- MnSc<sub>2</sub>O<sub>4</sub> (Fd-3m): ML-r2SCAN+U (remark: without LO-TO splitting) highest optical phonon frequency at Γ 627 1/cm
- TmNaS<sub>2</sub> (Pnma): ML-r2SCAN (remark: without LO-TO splitting) highest optical phonon frequency at Γ 330 1/cm
- Pd<sub>6</sub>Ni<sub>16</sub>Se<sub>7</sub> (Fm-3m): ML-r2SCAN (remark: without LO-TO splitting) highest optical phonon frequency at Γ 288 1/cm
- TaCu<sub>3</sub> (I4/mmm): ML-r2SCAN (remark: without LO-TO splitting) highest optical phonon frequency at Γ 234 1/cm
- Lu<sub>2</sub>Cu(SO<sub>4</sub>)<sub>2</sub>(TeO<sub>3</sub>)<sub>2</sub> (P-1): ML-r2SCAN (remark: without LO-TO splitting) highest optical phonon frequency at Γ 1188 1/cm
- Nb<sub>3</sub>Si (P4<sub>2</sub>/n): ML-r2SCAN (remark: without LO-TO splitting) highest optical phonon frequency at Γ 419 1/cm
- La2ScSbO6 (I4/m): ML-r2SCAN (remark: without LO-TO splitting) highest optical phonon frequency at Γ 633 1/cm
- copper cobaltite (CuCo<sub>2</sub>O<sub>4</sub>) (Cm): ML-r2SCAN+U (remark: without LO-TO splitting) highest optical phonon frequency at Γ 670 1/cm
- Na<sub>3</sub>ZrPd<sub>2</sub>C<sub>8</sub> (Pm): ML-HSE06 (remark: without LO-TO splitting) highest optical phonon frequency at Γ 1997 1/cm
- NaLi3Au6 (Pnma): ML-r2SCAN (remark: without LO-TO splitting) highest optical phonon frequency at Γ 327 1/cm
- Zn<sub>12</sub>P<sub>3</sub>N<sub>3</sub>O<sub>10</sub>F<sub>4</sub> (R-3): ML-r2SCAN (remark: without LO-TO splitting) highest optical phonon frequency at Γ 1166 1/cm
- Ca<sub>2</sub>HgSbP (P2<sub>1</sub>/m): ML-r2SCAN+rVV10 (remark: without LO-TO splitting) highest optical phonon frequency at Γ 335 1/cm